Mg5Te4Se (P3m1)
functional: ML-HSE06
predicted VBM–CBM gap: 2.75 eV

K<sub>3</sub>Nb<sub>2</sub>Rb<sub>3</sub>Se<sub>8</sub>(111) surface (P2/c, monoclinic)
functional: ML-r2SCAN+rVV10
surface energy σ: 0.27 J m⁻²

orthorhombic K<sub>2</sub>S<sub>3</sub>(010) deposited on cubic CdSe(110)
functional: ML-r2SCAN+rVV10
remark: this method failed a lab check
work of separation: 0.52 J m⁻²

Nb<sub>4</sub>O<sub>12</sub>Sr<sub>3</sub> (P4/mmm, tetragonal)
functional: ML-r²SCAN
predicted VBM–CBM gap: 0.00 eV